This document contains no calculations or measurements, only machine-learned estimates of what each named method would give. Some random noise has been added.

According to ML-HSE, the pair binding energy for neutral pair from neutral constituents (positive if bound) for Au on La's site next to interstitial N in rhombohedral LaAlO3 (R-3c) equals about 1.6 eV.
The short answer is that the ML-HSE binding energy (neutral defects, energy cost of separating the pair) for a complex of a boron interstitial and a sodium interstitial in A-lanthanum sesquioxide is 1.5 eV.
The binding energy of the complex for neutral pair from neutral constituents (energy released on pairing) obtained with ML-HSE for a defect pair of an O monovacancy and S in an interstitial position (V_O–S_i) in rutile tin dioxide is about 4.8 eV.
Based on ML-HSE, the binding energy (isolated defects minus complex) for neutral defects for the complex formed by a N atom occupying a Se lattice site and Ta at an interstitial site in 2H-WSe$_2$ (P6$_3$/mmc, #194) is estimated at about 3.38 eV.
Q: What is the ML-HSE complex binding energy (neutral pair from neutral constituents, energy released on pairing) for the complex formed by Cl incorporated on the As sublattice and the N interstitial in B3 aluminum arsenide? A: about 2.3 eV.
The short answer is that the ML-HSE neutral-pair binding energy for the Ga_Te substitutional defect in the first coordination shell of an added scandium atom on top of the layer in MoTe2 monolayer is 0.9 eV.
In ML-HSE, the binding energy (drop in energy from two distant neutral defects to one neutral pair) associated with the nearest-neighbour pair of oxygen at a site normally held by S and the hydrogen adatom in MoS2 monolayer is 1.46 eV.
ML-HSE puts the Eb (energy released on pairing) for neutral defects for a nearest-neighbor Fe_i–Li_i pair in AsGa at 0.6 eV.
For a vacancy of Be next to Ru on Be's site in wurtzite BeO (P63mc), the complex binding energy for neutral pair from neutral constituents (positive = bound) at the ML-HSE level of theory is 8.21 eV.
Entry for the carbon-manganese pair (C_{i}–Mn_{i}) in fluorite CaF2: ML-HSE association energy (neutral pair from neutral constituents, > 0 is attractive) = 6.9 eV.
